Estimates, from a fitted model

# ML-estimated ionisation energy [electron volts]; ML-estimated atomic volume Ω [Å³]; ML-estimated band gap [electron volts]; ML-estimated formation enthalpy [eV per atom]
BaGeSc₂Te₂ = 4.36, 28.2, 0.53, -1.4
Cl12IK7Zn3 = 7.33, 29.6, 5.61, -2.0
HgH4C2IN5 = 6.62, 14.10, 3.01, 0.09
NiSbS₃ = 5.74, 19.63, 1.01, -0.37
ClBr = 7.61, 30.6, 2.50, -0.12
monoclinic ZrNiS₃ (space group C2/m) = 6.37, 18.39, 0.84, -1.2
Sn₀.₉₈Ge₀.₀₂O₂ = 8.72, 11.75, 3.80, -2.0
Cs2LiIrC6O6 = 6.33, 16.91, 3.78, -1.1
LiGdTe2 = 4.97, 29.0, 1.74, -1.5
K(CoO)2 = 2.83, 14.73, 1.42, -1.3
Na₁₁Ba₂Sb₅ = 2.94, 30.5, 1.07, -0.66
NI = 6.35, 27.8, 2.05, 0.57
SnP₂H₅CBr₃ = 6.19, 19.23, 2.61, -0.32
Mg₁₀Ge₃Se₈S₅ = 5.66, 20.5, 2.48, -1.2
SnBeP₂ = 5.59, 19.68, 1.63, -0.28
GeHo₂O₅ = 7.51, 13.74, 5.50, -3.3
ZrS₁.₆₃Se₀.₃₇ = 6.79, 23.0, 1.60, -1.7
Cs₃P₂I₉ = 5.58, 43.3, 2.04, -0.9
Li₀.₁₄SnCu₁.₈₆S₃ = 5.48, 20.2, 1.03, -0.47